* orthorhombic FeWO3F2 (Cmcm, orthorhombic): ML-r2SCAN+U and HSE06 high-frequency relative permittivity 3.51
* triclinic ZnTaO3F (P-1, triclinic), substitutional S on the F site, growth conditions most conducive to defect formation: ML-r2SCAN with HSE06 band edges (remark: further charges may be stable) ΔHf (EF = E_VBM + Eg/2) 2.24 eV
* monoclinic Ge(NbO3)2 (P21/c, monoclinic): ML-HSE06 with spin-orbit coupling estimated band-gap energy 2.68 eV
* Cr(110) on CaO(001) (rock salt structure): ML-r2SCAN+rVV10 with HSE06 band edges Schottky barrier to the conduction band 2.04 eV